Surrogate-model predictions

IrO2 (100) [P42/mnm]/TaNi2 (112) [I4/mmm] stack by estimated r2SCAN+rVV10 → work of separation W_sep 4.9 J m-2
Cu3TaTe4 (110) [P-43m]/Sr2GeSe4 (010) [Ama2] stack by estimated r2SCAN+rVV10 → work of separation W_sep 0.64 J m-2